A fitted model's guesses for known or invented materials

Calculations on Ca₁₂LaIn₂Ag₃Pd₄ [#12] with ML-r²SCAN yield a Drude plasma frequency of 2.3 eV. With ML-HSE06 with spin–orbit coupling, we obtain for In₀.₂₅Al₀.₁₂₅Ga₀.₆₂₅As/In₀.₁₈₇₅Al₀.₆₈₇₅Ga₀.₁₂₅As (substrate: GaAs(001)) (remark: this method failed a lab check) an Ev(In₀.₂₅Al₀.₁₂₅Ga₀.₆₂₅As) - Ev(In₀.₁₈₇₅Al₀.₆₈₇₅Ga₀.₁₂₅As) of 0.3 eV. Calculations on the a-Ti₀.₉Hf₀.₁O₁.₂₂N₀.₅₂–1L-WS₂ interface with ML-r2SCAN with hybrid band edges (remark: a learned potential made the glass; this method failed a lab check) yield a conduction band offset (Ti₀.₉Hf₀.₁O₁.₂₂N₀.₅₂ relative to WS₂) of 0.0 eV. With ML-HSE, we obtain for the (0001) surface of AgGaO2 [R-3m] (from the bulk band edges) a valence band maximum below the vacuum level of 4.4 eV. With ML-r²SCAN, we obtain for Mn₂FeAg₆Sn₁₂ [#65] a Drude plasma frequency of 3.5 eV. Calculations on v_O migration in Nb₃V₅N₆O [#141] (path: the easiest) with ML-r2SCAN on a learned potential's paths yield a diffusion barrier of 3.0 eV. With ML-r²SCAN, we obtain for an isolated Pt impurity in Y [#194] a solution energy E_sol (elemental solute reference) of -1.7 eV. Calculations on the (20-21) surface of SrIr2Al3 [P6/mmm] with ML-r²SCAN yield an E_surf of 1.3 J/m². Calculations on Pr₄Sb₃Se [#65] with ML-r²SCAN yield a bulk modulus B0 of 62 GPa. Calculations on glassy 40.2Nb₂O₅-42.5TiO₂-17.3Ga₂O₃ (mol%) with ML-r2SCAN+rVV10 (remark: a learned potential made the glass) yield a Young's modulus E of 85 GPa. With ML-r²SCAN, we obtain for glassy 86.4ZrO₂·13.6Sc₂O₃ (remark: a learned potential made the glass) a static relative permittivity εr of 23. With ML-r2SCAN on a learned potential's paths, we obtain for V_S migration in ordered CuSe₀.₂₅S₀.₇₅ [#215] (ion charge: -2, path: the easiest) a diffusion barrier of 0.8 eV. With ML-r2SCAN+rVV10, we obtain for Ce(001)/W-terminated W₂B(001) (CuAl2 type) (remark: this method failed a lab check) an interface separation energy of 3.6 J/m². With ML-r²SCAN, we obtain for Yb in contact with CdSe(101̄0) an interfacial energy of -3.8 J/m². Calculations on ZnSc₃GaAl₂O₁₀ [#15] with ML-HSE yield a predicted energy band gap of 5.0 eV. Calculations on glassy As₂₆Te₆₈Se₆ with an ML model of a learned potential yield a volumetric mass density of 5.5 g/cm3. Calculations on Ho on Na's site in CsNaPdTe2 [Imm2] with ML-HSE (remark: further charges may be stable; 4f levels left out) yield an acceptor ionization energy (0/1-) of 1.5 eV. With ML-r²SCAN, we obtain for largely disordered Sr3Ir on amorphous ZrO2 (remark: a learned potential made the glass; this method failed a lab check) a Φm,eff of 3.5 eV. Calculations on orthorhombic GeSe(100) deposited on tetragonal AgAlSe₂(101) with ML-r2SCAN+rVV10 with HSE06 band edges yield an Ev(GeSe) - Ev(AgAlSe₂) of 0.8 eV. With ML-r2SCAN+rVV10, we obtain for 1L-MoSe₂ contacted by NbSe₂ an unrelaxed work of separation W_sep of 0.3 J/m². Calculations on the (001) surface of Y2Fe9Co8 [C2/m] with ML-RPBE yield a CO adsorption energy using the revised PBE functional of Hammer, Hansen and Nørskov of -1.6 eV. With ML-r²SCAN, we obtain for Zn₂Sc₂Ga [#127] a predicted energy band gap of 0.0 eV. Calculations on an isolated Cu impurity in ω-Hf with ML-r²SCAN yield a solution energy E_sol (elemental solute reference) of 0.7 eV. With ML-r²SCAN, we obtain for MgAm₆WO₁₂ [#157] a shear modulus G of 54 GPa. Calculations on Ca₂La₃Cu₂SiTe₉ [#12] with ML-r²SCAN yield a bulk modulus B0 of 37 GPa. Calculations on interstitial lithium (Liᵢ) in Li₄CrO₅ [#87] (under the most favorable growth conditions for the defect) with ML-r2SCAN with HSE06 band edges (remark: further charges may be stable) yield a formation energy for EF in the middle of the band gap of 0.2 eV. With ML-r2SCAN+rVV10 with HSE06 band edges, we obtain for cubic NiAl(110)/rhombohedral CuAlO₂(011̄2) (remark: this method failed a lab check) an n-type barrier height of 1.6 eV. Calculations on Sr4Ca3Ag [P4/mmm] with ML-r²SCAN yield a Drude plasma frequency of 3.1 eV. Calculations on Y₃Ir₂Rh [#123] with ML-r²SCAN yield a Drude plasma frequency of 4.1 eV. With ML-r²SCAN, we obtain for crystalline Ni3Mn on amorphous HfSiO4 (remark: a learned potential made the glass) an unrelaxed work of separation of 1.0 J/m². With ML-r2SCAN+rVV10, we obtain for KNp₄Te₅ [#194] a formation enthalpy of -1.3 eV per atom. With ML-r²SCAN, we obtain for the (100) surface plane of KIn₄ [#139] an E_surf of 0.5 J/m².